{"compound": "zinc iron oxide Zn4Fe2O7", "space_group": "#10", "method": "ML-PBEsol+U", "low-frequency dielectric constant": 13.8}
{"compound": "Li2BeGeSe4", "space_group": "I-42m", "method": "ML-r²SCAN", "average linear thermal expansion coefficient at 300 K [ppm/K]": 11.5}
{"compound": "cubic AgCl(111)/rhombohedral Ca2AsI(0001) junction", "method": "ML-r2SCAN+rVV10", "remark": "this method failed a lab check", "separation work [J m⁻²]": 0.55}
{"compound": "amorphous Nb2O5-doped HfO2 (10.5 mol% Nb2O5)", "method": "ML-r2SCAN+rVV10", "remark": "a learned potential made the glass", "Young modulus [GPa]": 137}
{"compound": "In0.1875Al0.125Ga0.6875As/In0.625Al0.125Ga0.25P, coherently strained to (001)-oriented GaAs", "method": "ML-HSE06+SOC", "remark": "this method failed a lab check", "conduction band offset of In0.625Al0.125Ga0.25P with respect to In0.1875Al0.125Ga0.6875As [eV]": 0.20}
{"compound": "vanadium disilicide (VSi2)", "space_group": "#181", "system": "Si and V on each other's sites, charge: 0", "method": "ML-r²SCAN", "defect formation energy E_form of a closely spaced antisite pair [eV]": 4.34}
{"compound": "R-3m GeSb2Te4(0001) on P6322 CaTa4O11(10-12)", "method": "ML-r2SCAN+rVV10 with HSE06 band edges", "valence band offset of GeSb2Te4 with respect to CaTa4O11 [eV]": 2.74}
{"compound": "a-Si0.54W0.46O1.06N0.94", "method": "ML-r²SCAN", "remark": "a learned potential made the glass", "static dielectric constant": 10.5}
{"compound": "calcium thorium sulfide CaThS3", "space_group": "#62", "system": "Ca_{i}", "method": "ML-r2SCAN with HSE06 band edges", "remark": "further charges may be stable", "donor level (1+/0) above Ev [eV]": 2.67}
{"compound": "(221) intermetallic V6FeNi surface", "space_group": "#200", "method": "ML-r²SCAN", "specific surface energy [J m⁻²]": 3.01}
{"compound": "indium titanium oxide InTiO3", "space_group": "#62", "system": "O_{i} migration, ion charge: -2, path: the easiest", "method": "ML-r2SCAN+U on a learned potential's paths", "migration energy [eV]": 0.66}
{"compound": "In2Ba3O5F2", "space_group": "#139", "method": "ML-r²SCAN", "low-frequency dielectric constant": 23.6}
{"compound": "amorphous SiO2/HfO2 interface modified by an oxide layer of 50 at.% Ta and 50 at.% In on a cation basis", "method": "ML-r²SCAN", "remark": "a learned potential made the glass; this method failed a lab check; the HfO2 is largely crystalline", "threshold voltage shift [V]": -0.124}
{"compound": "Sc2WO6", "space_group": "C2/m", "system": "(010) surface", "method": "ML-r²SCAN", "specific surface energy [J m⁻²]": 0.90}
{"compound": "In2BAsPN", "space_group": "P21/c", "system": "S on As's site", "method": "ML-r2SCAN+rVV10 with HSE06 band edges", "remark": "further charges may be stable", "donor level (1+/0) above Ev [eV]": 1.06}
{"compound": "aluminum gallium phosphide AlGaP", "space_group": "#156", "system": "(01-11)-oriented surface", "method": "ML-r²SCAN", "specific surface energy [J m⁻²]": 0.60}
{"compound": "hexagonal Ti(10-11)/cubic CaF2(110) junction", "method": "ML-r2SCAN+rVV10", "remark": "this method failed a lab check", "separation work [J m⁻²]": 1.11}
{"compound": "In0.4375Ga0.5625P/Si0.0625Sn0.9375 on Ge(110)", "method": "ML-HSE06+SOC", "remark": "this method failed a lab check", "conduction band offset of Si0.0625Sn0.9375 with respect to In0.4375Ga0.5625P [eV]": -0.47}
{"compound": "Co(0001) on KBr(001) (rock salt structure)", "method": "ML-r2SCAN+rVV10 with HSE06 band edges", "n-SBH [eV]": 2.26}
{"compound": "lead lanthanum oxide Pb2La2O7", "space_group": "#227", "system": "La_{Pb}", "method": "ML-DD-RSH-CAM", "remark": "further charges may be stable", "donor level (1+/0) above Ev [eV]": 1.08}
{"compound": "barium yttrium ruthenium oxide Ba3YRu2O9", "space_group": "#194", "method": "ML-r²SCAN", "remark": "without LO-TO splitting", "highest Γ-point phonon frequency [cm⁻¹]": 798}
{"compound": "In0.8125Ga0.1875As/In0.1875Al0.8125As0.25Sb0.75, coherently strained to (110)-oriented InP", "method": "ML-HSE06+SOC", "remark": "this method failed a lab check", "valence band offset of In0.8125Ga0.1875As with respect to In0.1875Al0.8125As0.25Sb0.75 [eV]": -0.31}
{"compound": "intermetallic FePb2", "space_group": "#141", "method": "ML-r²SCAN", "rigidity modulus [GPa]": 19.5}
{"compound": "iridium (Ir)", "space_group": "#225", "system": "dilute Cr solute", "method": "ML-r²SCAN", "heat of solution with respect to the pure elemental solute [eV]": -0.88}
{"compound": "Sr3WB3", "space_group": "P4/nmm", "system": "(001) surface", "method": "ML-r²SCAN", "specific surface energy [J m⁻²]": 0.35}
{"compound": "ordered Na0.5Li3.5Hf0.875Ti0.125O4", "space_group": "#63", "method": "ML-r²SCAN", "rigidity modulus [GPa]": 68}
{"compound": "Zr2Pd/InAlP2(001) contact", "method": "ML-r2SCAN with HSE06 band edges", "remark": "this method failed a lab check", "n-SBH [eV]": 0.94}
{"compound": "(10-1) TlEuC2O6 surface", "space_group": "#15", "method": "ML-r²SCAN", "ionization potential [eV]": 6.38}
{"compound": "Fm-3m NbC(100) on R-3m Ca2AsI(10-14)", "method": "ML-r2SCAN+rVV10", "remark": "this method failed a lab check", "separation work [J m⁻²]": 0.82}
{"compound": "Sc6Ba6SiTe15S2", "space_group": "#2", "method": "ML-r²SCAN", "remark": "without LO-TO splitting", "highest Γ-point phonon frequency [cm⁻¹]": 405}
{"compound": "Li2MgSiO4", "space_group": "P21/c", "method": "ML-r²SCAN", "effective mass (holes) [m_0]": 6.9}
{"compound": "cesium niobium telluride CsNbTe3", "space_group": "#20", "system": "V_{Nb}^{0}, under niobium-rich conditions", "method": "ML-r²SCAN", "ΔEf [eV]": 3.20}